Compound & Symmetry & Case & Functional & Remark & (-/0) CTL above the VBM [eV] \\
\hline
Mg$_{2}$Ge$_{2}$AsP$_{3}$ & C2, #5 & $\mathrm{V_{Mg}}$ & ML-r2SCAN with HSE06 band edges & further charges may be stable & 0.53 \\